## AlInBeSe4 [I-4]
ML-HSE06 results
estimated band gap: 2.78 eV

## AlSb0.6875As0.3125/Ga0.0625In0.9375P heterostructure grown on InAs0.8125P0.1875(110)
ML-HSE06 with spin–orbit coupling results
remark: this method failed a lab check
valence band step from In0.9375Ga0.0625P to AlAs0.3125Sb0.6875: 0.39 eV

## a-AlLaScSiOx (Al:La:Sc:Si = 65:23:8:4)
ML-r²SCAN results
remark: a learned potential made the glass
ΔEf: -3.32 eV/atom

## zinc tungstate [I41/a]
ML-r²SCAN results
remark: without LO-TO splitting
ω_max(Γ): 911 1/cm